# Predictions of a model fitted to DFT for possibly hypothetical materials

With ML-r2SCAN meta-GGA, we obtain for V2Au4In3Al [P-4m2] a plasma frequency ωp of 2.91 eV.

With ML-r2SCAN meta-GGA, we obtain for orthorhombic ScCuAu [Cmcm] a plasma frequency ωp of 4.53 eV.

Calculations on orthorhombic Sc₆Cd₅Al [Cmmm] with ML-r2SCAN meta-GGA yield a plasma frequency ωp of 3.32 eV.

With ML-r2SCAN meta-GGA, we obtain for orthorhombic BaSr₃Au₃ [Cmcm] a plasma frequency ωp of 2.43 eV.

With ML-r2SCAN meta-GGA, we obtain for cubic NiLi₂ [Fm-3m] a Drude plasma frequency calculated with r2SCAN of 5.65 eV.

With ML-r2SCAN meta-GGA, we obtain for Ca3Pd [Pnma] a plasma frequency ωp of 2.58 eV.

Calculations on orthorhombic Sc₃IrC₄ [Pbam] with ML-r2SCAN meta-GGA yield a plasma frequency ωp of 2.51 eV.

With ML-r2SCAN meta-GGA, we obtain for trigonal CaNd₃Sc₂SiRh₆ [P-31m] a plasma frequency ωp of 3.55 eV.

Calculations on hexagonal ScRu₆As₄ [P-6m2] with ML-r2SCAN meta-GGA yield a plasma frequency ωp of 2.85 eV.

With ML-r2SCAN meta-GGA, we obtain for tetragonal WNi₉Sn₂ [P4/mmm] a plasma frequency ωp of 2.49 eV.

Calculations on monoclinic La₂PC [C2/m] with ML-r2SCAN+rVV10 yield a plasma frequency ωp of 1.90 eV.

With ML-r2SCAN meta-GGA, we obtain for tetragonal Ti₄VGa₅ [P4/mmm] a plasma frequency ωp of 3.75 eV.

With ML-r2SCAN meta-GGA, we obtain for orthorhombic Gd₂Zr₃Al₂Sn₃Rh₆ [Pmmn] a plasma frequency ωp of 2.53 eV.

With ML-r2SCAN meta-GGA, we obtain for orthorhombic Ta₇BiPd₄ [Fmm2] a plasma frequency ωp of 3.52 eV.

With ML-r2SCAN meta-GGA, we obtain for tetragonal MnRe₂Ni₂Ir [I4/m] a plasma frequency ωp of 3.07 eV.

With ML-r2SCAN meta-GGA, we obtain for Hf5Co4Ru [P4/mmm] a plasma frequency ωp of 3.72 eV.

Calculations on orthorhombic Zr₃IrGa₃ [Cmcm] with ML-r2SCAN, from the Fermi surface yield an average unscreened plasma frequency of 3.35 eV.

With ML-r2SCAN meta-GGA, we obtain for monoclinic Y₂MgAlAu₃ [P2/c] a plasma frequency ωp of 3.35 eV.

With ML-r2SCAN meta-GGA, we obtain for tetragonal Hf₄MnBi₂ [I4/mcm] a plasma frequency ωp of 2.01 eV.

With ML-r2SCAN meta-GGA, we obtain for monoclinic Sr₈LaCu₂ [C2/m] a plasma frequency ωp of 1.58 eV.

With ML-r2SCAN meta-GGA, we obtain for Ti2Mn2Al2In2NiRh5 [P-3m1] a plasma frequency ωp of 2.82 eV.

With ML-r2SCAN meta-GGA, we obtain for orthorhombic Y₄AlTe₃ [Cmmm] a plasma frequency ωp of 3.27 eV.

Calculations on hexagonal In₆RhBi₂ [P-62m] with ML-r2SCAN meta-GGA yield a plasma frequency ωp of 4.66 eV.

With ML-r2SCAN meta-GGA, we obtain for cubic TiV₄W [F-43m] a plasma frequency ωp of 3.23 eV.